Within ML-r2SCAN+rVV10, C12H13CuBrO3 (P-1) is found to have a density of 1.96 g/cm³.
RbPtCu5AlP2 (P3m1) was studied in ML-r2SCAN, where its density equals 6.63 g/cm³.
LiNRh4Ga6 (P-3m1) was studied in ML-r2SCAN, where its density equals 8.70 g/cm³.
Within ML-r2SCAN+rVV10, Mn2Hf5Mo2In6 (R3m) is found to have a density of 10.5 g/cm³.